* La-Au-Zn compound La5Au4Zn in P4/mmm: ML-r2SCAN meta-GGA predicted energy gap 0.00 eV